At the ML-r²SCAN+rVV10 level, Pb (111) bonded to TaN-ended ε-Fe2N-type Ta₂N (1̄21̄1) (remark: this method failed a lab check) shows a work of separation of 1.93 J/m².
According to ML-r²SCAN+rVV10, Na(110) on ZrN(110) (rock salt structure) (remark: this method failed a lab check) has a work of separation of 1.48 J/m².
At the ML-r²SCAN+rVV10 level, CuZn (110) bonded to TiAl-ended antiperovskite-type Ti₃AlN (001) (remark: this method failed a lab check) shows a work of separation of 2.87 J/m².
At the ML-r²SCAN+rVV10 level, Fe (110) bonded to FeB-type TiSi (001) (remark: this method failed a lab check) shows a work of separation of 3.73 J/m².
According to ML-r²SCAN+rVV10, CuPd (110) bonded to Ti-ended 312 MAX-type Ti₃AlC₂ (0001) (remark: this method failed a lab check) has a work of separation of 4.85 J/m².
According to ML-r²SCAN+rVV10, Al (111) bonded to rutile-type SnO₂ (100) (remark: this method failed a lab check) has a work of separation of 2.36 J/m².
At the ML-r²SCAN+rVV10 level, Pb (001) bonded to wurtzite-type ZnO (112̄0) (remark: this method failed a lab check) shows a work of separation of 0.66 J/m².
According to ML-r²SCAN+rVV10, Cd (0001) bonded to rock salt-type BaO (110) (remark: this method failed a lab check) has a work of separation of 0.98 J/m².